Estimates, from a fitted model

For each compound: ML-estimated Debye temperature [kelvin]; ML-estimated modulus of rigidity [GPa]; ML-estimated compression modulus [GPa]
Zr2Ni0.82Fe0.18 intermetallic 220 24.1 110
Ir0.91Se1.7O0.3 250 48.6 130
La3Co2Eu2Br0.783I2.117 150 15.1 29
zirconium zinc nickel germanide ZrZnNi2Ge2 (F-43m) 380 73 140
Co3Cr2(CO4)3 560 64 140
Ba3Zn6Te6As10 220 23.9 39
cesium rubidium bromide Cs0.5Rb0.5Br 140 7.3 14
barium zinc phosphide Ba2ZnP2 240 22.8 43
Ce2NbGe2 260 45.8 80
Pr0.735Er0.245Sb0.81Te1.21 210 31.1 61
ZrPt2Sn 190 37.2 170
ytterbium titanium hydride YbTiH3 400 47.5 90
Ce2Re3Ge5 270 63 140
Cu2P2Ir 300 62 150
TaSe0.92Te1.08 170 24.2 45
Li2Pr5Bi7 intermetallic 170 25.4 55
ErNiGaAs0.1N0.9 350 68 140
Fe0.9Rh1.1 intermetallic 350 71 200
potassium manganese sulfide K3MnS2 (P21/c) 230 10.5 24
LaP12Co4 610 114 150
NiSb3 240 39.8 90
RbInAsHO5 320 27.4 48
Ho5Bi3 intermetallic (Pnma) 190 32.2 63
copper telluride Cu5Te3 220 23.2 70
Ba3Bi2Te2S4 200 21.0 40
Mn2.66Rh5B1.9Si0.1 360 87 210
lanthanum tin arsenide LaSn2As2 230 33.1 60
yttrium niobium germanide YNbGe 310 55 100
Ru0.3Rh12.7Sr2 intermetallic 360 88 180
NdBe2Ga2 intermetallic 420 69 90
Pd7Ru intermetallic 300 60 200
Fe1.023Sb0.9N0.1 330 58 100